Be3S4O2 (space group I4/mmm, no. 139) / ML-DFT-r2SCAN / Fröhlich electron-phonon coupling parameter for holes 0.98
Bi2TiO5 (space group Cmcm) / ML-DFT-HSE06 / optical reflectivity at photon energies below E_g 0.154
La6In3Ag2Bi9 (space group C2221, no. 20) / ML-r2SCAN+rVV10 / CIELAB lightness L* 76.6
Ti3P13 (space group P-43m, no. 215) / ML-DFT-r2SCAN / reflectivity for light of wavelength 650 nm 46.1 %
Mg8PtSi2 (space group C2/m) / ML-DFT-r2SCAN / second-order elastic constant C66 31.6 GPa
Sc2SiPt6 (space group P-6m2, no. 187) / ML-DFT-r2SCAN / transverse speed of sound 1.94 km/s
Mg2Te2O5Cl2 (space group P-4) / ML-DFT-r2SCAN / cohesive energy 4.03 eV per atom
ordered Al0.5In0.5Pd4Au3 (space group P4/mmm, no. 123) / ML-DFT-r2SCAN / bulk modulus 167 GPa
ordered LaGa0.5Al2.5 (space group Amm2, no. 38) / ML-DFT-r2SCAN / mean imaginary dielectric constant ε₂ due to interband transitions at wavelengths of 800 to 2500 nm 42.7
Pt9Al2In (space group P4/mmm, no. 123) / ML-DFT-r2SCAN / √⟨v_F²⟩ 3.92 ×10⁵ m/s
ZnBaNi2O4 (space group I4/mmm, no. 139) / ML-r2SCAN+U / elastic modulus (E) 133 GPa
TlRaBiTeO6 (space group F-43m, no. 216) / ML-r2SCAN+rVV10 and r2SCAN / largest longitudinal piezoelectric stress constant 1.24 C m⁻²
Cs2Mn2SnCl4F8 (space group P21, no. 4) / ML-r2SCAN+U shifted to the HSE06 gap / n_∞ 1.60
Ag2Al5 (space group C2/m, no. 12) / ML-DFT-r2SCAN / mean imaginary dielectric constant ε₂ due to interband transitions at wavelengths of 800 to 2500 nm 66.6
SrMg2As2 (space group P-3m1, no. 164) / ML-r2SCAN+rVV10 and r2SCAN / m*_pol (electron) 0.45 m₀
La3Pr2SmY6N12 (space group C2/m) / ML-DFT-r2SCAN (remark: 4f moments left out) / net magnetization 0.002 Bohr magnetons per atom
Si2Bi (space group Pnma, no. 62) / ML-DFT-r2SCAN / reflectivity for light of wavelength 450 nm 50.7 %
Sc2Al3Mo3RhO18 (space group P42nm, no. 102) / ML-PBEsol+U / total IR intensity 33192 km/mol
HfTi2S6 (space group Pnma, no. 62) / ML-DFT-HSE06 / volumetric mass density 4.24 g/cm^3
Ir(111)/Si3N4(10−10) (β-silicon nitride structure) stack / ML-r2SCAN+rVV10 (remark: this method failed a lab check) / contact angle 100 degrees
C6H14CuN2O6 (space group P21, no. 4) / ML-r2SCAN+rVV10 / elastic modulus (E) 26.0 GPa
Tb2Ir2In (space group C2/c, no. 15) / ML-DFT-r2SCAN / volume per atom 21.8 Å³ per atom
LaPWO6 (space group P-31c, no. 163) / ML-DFT-HSE06 / optical reflectivity at photon energies below E_g 0.106
BaMg4Ta3N6 (space group P3m1, no. 156) / ML-r2SCAN+rVV10 / ε′(633 nm) 3.6